crystal	space group	functional	remark	result
InP/Al0.875Ga0.125As0.25Sb0.75 on InP(001)	-	ML-HSE06 with spin–orbit coupling	this method failed a lab check	electron barrier from the first layer into the second 0.6 eV
monoclinic Ag₂HgS₂Se₂Sn	C2, monoclinic	ML-r2SCAN and r2SCAN+rVV10	-	electronic permittivity 9
(201)-oriented orthorhombic Ho₂Nb₃Si₄ surface	Pnma, orthorhombic	ML-r²SCAN	-	surface energy 2.0 J/m²
P4/mbm Hf3Ge2(110) on I-4 BPO4(100)	-	ML-r2SCAN+rVV10 with HSE06 band edges	this method failed a lab check	electron barrier 3.3 eV
I4/m Ti4O5(101) on R-3m RbSmO2(0001)	-	ML-r2SCAN+rVV10	this method failed a lab check	work of separation 0.3 J/m²
orthorhombic BiS₂SbTe	Pmmm, orthorhombic	ML-r2SCAN+rVV10	-	mean electron mass 0.19 electron masses
(112)-oriented tetragonal CoRuSi₂Y₂ surface	P-4m2, tetragonal	ML-r²SCAN	-	adsorption energy of Cl by r2SCAN -2.7 eV
tetragonal Ba₂CuO₆W	I4/mmm, tetragonal	ML-r²SCAN	-	mean electron mass 3 electron masses